Machine-learning estimates, not calculations

zinc-blende ZnTe, O(Te) diffusing via V(Te) carrying total charge 0 by ML-r2SCAN → migration barrier 2.02 eV